AuZn on GaSb(001)
functional: ML-r2SCAN with HSE06 band edges
remark: this method failed a lab check
electron barrier height: 0.4 eV

CaAu5/Ga2AsSb(001) interface
functional: ML-r2SCAN with HSE06 band edges
remark: this method failed a lab check
electron barrier height: 0.0 eV

HfSn/β-Ga2O3(010) interface
functional: ML-r2SCAN with HSE06 band edges
remark: this method failed a lab check
electron barrier height: 0.1 eV

ZrPd3/gallium nitride (10-10) interface
functional: ML-r2SCAN with HSE06 band edges
remark: this method failed a lab check
electron barrier height: 0.9 eV

tungsten monoboride/H-terminated diamond(100) interface
functional: ML-r2SCAN with HSE06 band edges
remark: this method failed a lab check
electron barrier height: 4.9 eV

VPt3/F-terminated diamond(110) interface
functional: ML-r2SCAN with HSE06 band edges
remark: this method failed a lab check
electron barrier height: 1.1 eV

hafnium trialuminide/4H-SiC(000-1) interface
functional: ML-r2SCAN with HSE06 band edges
remark: this method failed a lab check
electron barrier height: 2.3 eV

ZrNi2Ga/gallium nitride (10-10) interface
functional: ML-r2SCAN with HSE06 band edges
remark: this method failed a lab check
electron barrier height: 0.9 eV

GdSi2 on 3C-SiC(001)
functional: ML-r2SCAN with HSE06 band edges
remark: this method failed a lab check; 4f levels left out
electron barrier height: 0.4 eV

trinickel boride/CdZnTe2(001) interface
functional: ML-r2SCAN with HSE06 band edges
remark: this method failed a lab check
electron barrier height: 0.8 eV

Cu3Se2/germanium(100) interface
functional: ML-r2SCAN with HSE06 band edges
remark: this method failed a lab check
electron barrier height: 0.5 eV

Dy on 4H-SiC(000-1)
functional: ML-r2SCAN with HSE06 band edges
remark: this method failed a lab check; 4f levels left out
electron barrier height: 2.2 eV

vanadium dihydride/silicon(111) interface, with segregated Zr
functional: ML-r2SCAN with HSE06 band edges
remark: this method failed a lab check
electron barrier height: 0.2 eV

VAu2/zinc oxide (0001) interface
functional: ML-r2SCAN with HSE06 band edges
remark: this method failed a lab check
electron barrier height: -0.6 eV

ScPt/indium phosphide (100) interface
functional: ML-r2SCAN with HSE06 band edges
remark: this method failed a lab check
electron barrier height: 0.2 eV

Y5Sn3/gallium antimonide (110) interface
functional: ML-r2SCAN with HSE06 band edges
remark: this method failed a lab check
electron barrier height: 0.3 eV

IrSn2/silicon(100) interface, with segregated La
functional: ML-r2SCAN with HSE06 band edges
remark: this method failed a lab check
electron barrier height: 0.5 eV

ZrCu5 on InGaAs2(110)
functional: ML-r2SCAN with HSE06 band edges
remark: this method failed a lab check
electron barrier height: -0.2 eV

Os on AlGaN2(0001)
functional: ML-r2SCAN with HSE06 band edges
remark: this method failed a lab check
electron barrier height: 2.7 eV

zirconium disilicide/gallium nitride (10-10) interface
functional: ML-r2SCAN with HSE06 band edges
remark: this method failed a lab check
electron barrier height: 0.7 eV

ZrPt3 on CdS(0001)
functional: ML-r2SCAN with HSE06 band edges
remark: this method failed a lab check
electron barrier height: 0.0 eV

ScRe2 on O-terminated diamond(110)
functional: ML-r2SCAN with HSE06 band edges
remark: this method failed a lab check
electron barrier height: 3.5 eV

TaNi2Ga/aluminum nitride (0001) interface
functional: ML-r2SCAN with HSE06 band edges
remark: this method failed a lab check
electron barrier height: 2.3 eV

Mg2Cu/SiGe(110) interface
functional: ML-r2SCAN with HSE06 band edges
remark: this method failed a lab check
electron barrier height: 0.7 eV